YPd2Au4 (I4/mmm), (112) surface; ML-r²SCAN; work function: 4.5 eV
a-La0.7Si0.3O1.65/ML WSe2 gate stack; ML-r2SCAN with hybrid band edges (remark: a learned potential made the glass; this method failed a lab check); electron barrier: 2.9 eV
Ag3LiRu2O6 (C2/m, No. 12); ML-r²SCAN; hole mass: 3 m_e
amorphous Ti-Al-Sr-O (cation ratio Ti:Al:Sr = 39:38:23); ML-r2SCAN with HSE06's shift (remark: a learned potential made the glass; this method failed a lab check); predicted Tauc gap: 4.6 eV